Read every value below as a machine-learned estimate of what the stated method would give, not as a calculation or measurement. Some random noise has been added.

At the surrogate HSE06 level, the binding energy for B at an interstitial site and an interstitial Sc atom side by side in SnO (remark: all defects neutral) is 0.4 eV.
Using surrogate HSE06, we find that the pair binding strength (energy by which the neutral pair lies below its separate neutral constituents) for TiO2 (P42/mnm) containing a single vanadium interstitial and a vacancy on the O sublattice as nearest neighbours is about -0.39 eV.
Q: What is the surrogate HSE06 neutral-state binding energy for the Ga_Hf substitutional defect in the first coordination shell of W on the Hf sublattice in HfSiO4? A: 2.5 eV.
Question: For interstitial H in the first coordination shell of interstitial Na in fluorite CaF2, what is the binding energy (cost of moving the two defects far apart, all species neutral) in surrogate HSE06? Answer: about 0.4 eV.
System: the 1NN complex of a single W atom replacing Ge with a single Co interstitial in rutile GeO2; functional: surrogate HSE06; pair binding strength (energy by which the neutral pair lies below its separate neutral constituents): 1.6 eV.
With exchange and correlation described by surrogate HSE06, the pair dissociation energy (energy needed to split the neutral pair into isolated neutral defects) for P substituting for Se adjacent to interstitial H in zinc-blende ZnSe is about 3.57 eV.
Surrogate HSE06 predicts the defect-pair binding energy (all species neutral, positive for attraction) for one vanadium atom in an interstitial position and Ga on the Si sublattice side by side in SiC (P63mc) to be 3.7 eV.
The pairing energy (isolated neutral defects minus neutral pair, positive if bound) obtained with surrogate HSE06 for LaAlO3 (R-3c) containing an interstitial Cu atom and Ni on the Al sublattice as nearest neighbours is 1.1 eV.
For Ti at a site normally held by Cd in the first coordination shell of one Zn atom in an interstitial position in zinc-blende CdTe, surrogate HSE06 gives the pair binding energy (neutral charge states, negative if unbound) as about 1.15 eV.
Applied to the first-neighbour pair formed by Sc at a site normally held by Si and N on the C sublattice in SiC (F-43m), surrogate HSE06 gives the pair binding strength (energy by which the neutral pair lies below its separate neutral constituents) as about 3.1 eV.
With the surrogate HSE06 functional, the defect-pair binding energy for the 1NN complex of Ta at an interstitial site with C on the La sublattice in hexagonal La2O3 (remark: all defects neutral) works out to about 4.48 eV.
Evaluating the pair dissociation energy (energy needed to split the neutral pair into isolated neutral defects) for the Mo monovacancy in monolayer MoTe2 after capturing a single N adatom with surrogate HSE06 gives about 1.1 eV.
Q: What is the surrogate HSE06 defect-defect binding energy for an empty Zr lattice site paired with Al substituting for Hf at nearest-neighbour distance in Hf0.5Zr0.5O2 in hafnia's polar orthorhombic form, with Hf and Zr in alternate (001) planes (remark: all defects neutral)? A: 0.5 eV.
System: the Si-on-O substitution with W occupying one Al site as its nearest neighbour in α-Al2O3 (remark: all defects neutral); functional: surrogate HSE06; defect-defect binding energy: 1.7 eV.
For substitutional H on the N site and one H atom in place of a host N atom in adjacent positions in the cubic BN lattice (remark: all defects neutral), the pair binding energy expected from surrogate HSE06 is 0.25 eV.
Based on surrogate HSE06, the binding energy (drop in energy from two distant neutral defects to one neutral pair) for the nearest-neighbour configuration of H at an interstitial site and the P_F substitutional defect in CaF2 (Fm-3m) is estimated at 5.4 eV.
The surrogate HSE06 data give the neutral-pair binding energy (positive when the pair is more stable than its separate neutral parts) for Bi on the O sublattice next to Li at a site normally held by Cu in Cu2O (Pn-3m) as -0.6 eV.
